Sr3MgSn2 (Ibam), (010) surface, from the bulk band edges / ML-r²SCAN / VBM depth below vacuum 2.44 eV
MgSb2O6 (P42/mnm), (100) surface, from the bulk band edges / ML-HSE / VBM depth below vacuum 9.57 eV